At the ML-r2SCAN level, In2Mn2Pd in R-3m shows a resistivity times mean free path along best axis of 13.3 ×10⁻¹⁶ Ω m². At the ML-r2SCAN level, Sr5Pd4Cu in P4/mmm shows a resistivity times mean free path along best axis of 26.1 ×10⁻¹⁶ Ω m². At the ML-r2SCAN level, Ir3Mo2Nb in P4/mmm shows a resistivity times mean free path along best axis of 6.16 ×10⁻¹⁶ Ω m². At the ML-r2SCAN level, Se3PtAu2 in P4/mmm shows a resistivity times mean free path along best axis of 49.5 ×10⁻¹⁶ Ω m². At the ML-r2SCAN level, CaPd5Sn3 in Cmcm shows a resistivity times mean free path along best axis of 16.2 ×10⁻¹⁶ Ω m². According to ML-r2SCAN, CaIr2Te3 in Cmcm has a resistivity times mean free path along best axis of 25.6 ×10⁻¹⁶ Ω m². At the ML-r2SCAN level, Sr2MgZn3Ge4 in P-4m2 shows a resistivity times mean free path along best axis of 15.7 ×10⁻¹⁶ Ω m². According to ML-r2SCAN, Ca16In4Fe3Mo9 in Cm has a resistivity times mean free path along best axis of 29.9 ×10⁻¹⁶ Ω m². According to ML-r2SCAN, N4S7ScV28 in C2 has a resistivity times mean free path along best axis of 21.5 ×10⁻¹⁶ Ω m². At the ML-r2SCAN level, La5Ru3 in P-1 shows a resistivity times mean free path along best axis of 28.5 ×10⁻¹⁶ Ω m². At the ML-r2SCAN level, ZrMn2Ga4 in I4/mmm shows a resistivity times mean free path along best axis of 18.9 ×10⁻¹⁶ Ω m². According to ML-r2SCAN, In9Mg11Ni4 in Cmmm has a resistivity times mean free path along best axis of 11.7 ×10⁻¹⁶ Ω m².